monolayer BiOCl on Rh(100) | ML-r²SCAN+rVV10 | unrelaxed work of separation: 0.77 J/m²
GeSe monolayer/TiTe₂ | ML-r²SCAN+rVV10 | unrelaxed work of separation: 0.33 J/m²
Ir(001)/ZnO(101̄0) stack | ML-r²SCAN+rVV10 (remark: this method failed a lab check) | work of separation: 2.21 J/m²
amorphous Si58Mg30B12 oxide | ML-r²SCAN with HSE06's shift (remark: a learned potential made the glass; this method failed a lab check) | estimated Tauc gap: 6.44 eV
tetragonal HgCdZn₂S₄ (space group I4̄2m, tetragonal) | ML-r²SCAN and r²SCAN+rVV10 | electronic permittivity: 6.15
cubic Ba₇Ge₃O₁₂Te (space group P4̄3n, cubic) | ML-r²SCAN | shear modulus: 29.8 GPa
Mn2HfO6 (space group P-31m), neutral O vacancy, O-rich | ML-r²SCAN+U | formation energy: 3.68 eV
GaO (space group Fm-3m), (311) surface | ML-GGA-PBEsol | surface energy: 0.49 J/m²